Surrogate-model predictions

We ran ML-r2SCAN on Cu on the Cd site paired with a Cd vacancy carrying total charge -3 in CdTe (space group F-43m) (zinc-blende) and found that its long-range migration barrier is 1.45 eV.
When iodine hopping via vacancies in SiC (space group F-43m) (3C, on Si's site, paired with a vacancy of Si, charge 0) is calculated with surrogate r2SCAN, the migration energy is 4.28 eV.
When As hopping via vacancies in SrTiO3 (space group I4/mcm) (tetragonal, on O's site, paired with a vacancy of O, charge -1) is calculated with ML-predicted r2SCAN, the migration enthalpy is 2.47 eV.
We ran surrogate r2SCAN on N_int^+3 in HfO2 (polar orthorhombic) and found that its kinetic barrier to long-range diffusion is 0.9 eV.
We ran ML-r2SCAN on H_int carrying total charge +1 in In2O3 (space group Ia-3) (bixbyite) and found that its long-range migration barrier is 0.98 eV.
When B interstitial, q = +3 in GeO2 (space group P42/mnm) (rutile) is calculated with surrogate r2SCAN, the migration barrier is 1.04 eV.
We ran ML-estimated r2SCAN on interstitially diffusing Sb carrying total charge +3 in litharge-type SnO and found that its migration energy is 1.05 eV.
When Si migration by the interstitial mechanism in TiO2 (space group P42/mnm) (rutile, charge +2) is calculated with estimated r2SCAN, the migration barrier is 0.92 eV.
When Ti_int in charge state +4 in wurtzite ZnO is calculated with ML-predicted r2SCAN, the hopping barrier for long-range diffusion is 1.4 eV.
We ran surrogate r2SCAN on migration of interstitial In in ZnTe (space group F-43m) (zinc-blende, charge +3) and found that its migration enthalpy is 1.17 eV.
When the +1 state of the Mo interstitial in LaAlO3 (space group R-3c) (rhombohedral) is calculated with ML-predicted HSE06, the migration barrier is 2.12 eV.
We ran surrogate r2SCAN on C on Se moving with a neighbouring V_Se with charge +2 in ZnSe (zinc-blende) and found that its kinetic barrier to long-range diffusion is 1.65 eV.